Machine-learning estimates, not calculations

1. m-HfO2, Si incorporated on the Hf sublattice neighboring Fe incorporated on the Hf sublattice: surrogate DFT-HSE06 binding energy (positive if they attract) (Fe_Hf(-2) + Si_Hf(0) → Fe_Hf–Si_Hf(-2)) 0.47 eV